Estimates for ideal, clean interfaces

Task: estimate the estimated r2SCAN+rVV10 result for rhombohedral HgIn(10-14) deposited on tetragonal WSi₂(001).
Answer: ideal work of separation 1.6 J m⁻²

Task: estimate the estimated r2SCAN+rVV10 result for tetragonal Hf₃Si₂(100) deposited on hexagonal InN(10-10) (remark: this method failed a lab check: work of separation).
Answer: ideal work of separation 3.2 J m⁻²

Q: What does estimated r2SCAN+rVV10 give for hexagonal Sr(0001) deposited on rhombohedral Ga₂O₃(01-12) (remark: this method failed a lab check: work of separation)?
A: The ideal work of separation is 2.3 J m⁻².

Task: estimate the estimated r2SCAN+rVV10 result for rhombohedral Ni₃Se₂(10-11) deposited on perovskite Ti₃AlN(100).
Answer: ideal work of separation 2.6 J m⁻²

Task: estimate the estimated r2SCAN+rVV10 result for cubic LuPd(110) deposited on CsCl-type HoHg(110).
Answer: ideal work of separation 2.2 J m⁻²

Q: What does estimated r2SCAN+rVV10 give for P42/n Nb3Si(100) on Pna21 ZnGeN2(010) (remark: this method failed a lab check: work of separation)?
A: The ideal work of separation is 3.1 J m⁻².

Q: What does estimated r2SCAN+rVV10 give for Ti(0001) on a C-terminated W₂C(110) substrate (remark: this method has passed no lab check, and failed one on pairs that react)?
A: The ideal work of separation is 5.4 J m⁻².

Task: estimate the estimated r2SCAN+rVV10 result for orthorhombic Cr₃C₂(001) deposited on rhombohedral LiPb(11-20).
Answer: ideal work of separation 2.1 J m⁻²

Task: estimate the estimated r2SCAN+rVV10 result for L12 ScRh₃(111) deposited on hexagonal MoTe₂(0001) (remark: this method failed a lab check: work of separation).
Answer: ideal work of separation 1.6 J m⁻²

Task: estimate the estimated r2SCAN+rVV10 result for Fd-3m LaRu2(111) on I4/mmm Sr3Ti2O7(001) (remark: this method failed a lab check: work of separation).
Answer: ideal work of separation 1.2 J m⁻²

Q: What does estimated r2SCAN+rVV10 give for hexagonal LaZn₅(0001) deposited on cubic Ir(100)?
A: The ideal work of separation is 4.7 J m⁻².

Q: What does estimated r2SCAN+rVV10 give for hexagonal Nb₃S₄(10-10) deposited on monoclinic ZrTe₃(10-1)?
A: The ideal work of separation is 1.2 J m⁻².